Surrogate-model predictions

| formula | functional | remark | work of separation [J/m²] |
|---|---|---|---|
| trigonal La2O3(0001)/zinc-blende BeTe(111)B | estimated r2SCAN+rVV10 | - | 1.23 |
| R-3m CdCN2(01-12) on F-43m TbNiSb(110) | estimated r2SCAN+rVV10 | - | 1.16 |
| hexagonal Nd(0001)/AlB2-type ThNi2(0001) | estimated r2SCAN+rVV10 | - | 3.19 |
| P6/mmm SrPd5(10-10) on Fd-3m ZrMo2(100) | estimated r2SCAN+rVV10 | - | 4.82 |
| P-43m Cu3TaSe4(110) on Fm-3m MgSe(100) | estimated r2SCAN+rVV10 | - | 0.53 |
| hexagonal GaN(11-20)/tetragonal MgAs4(101) | estimated r2SCAN+rVV10 | - | 1.02 |
| Ti(0001) coating on antifluorite-structured Li2O(110) | estimated r2SCAN+rVV10 | this method failed a lab check: a work of adhesion's change between two substrates | 2.2 |
| bcc Mo(100)/tetragonal Nb4N5(001) | estimated r2SCAN+rVV10 | - | 5.24 |